Estimated by a model fitted to DFT

I-42m Cu2ZnGeS4(001) on Fm-3m HoN(100); ML-estimated r²SCAN+rVV10; interfacial work of separation: 1.01 J/m2
PtCoO2 (0001) (R-3m) grown on Pd4S (110) (P-421c); ML-estimated r²SCAN+rVV10; interfacial work of separation: 4.61 J/m2